ML estimates for real and hypothetical materials (not simulated directly).

* orthorhombic Fe4In2Mn7P4 in Pmm2: ML-r2SCAN ε_2^inter(0.5 eV) 60